tetragonal Sn2ZnTm in #129 was studied in ML-r2SCAN meta-GGA, where its E_form equals -0.4 eV/atom.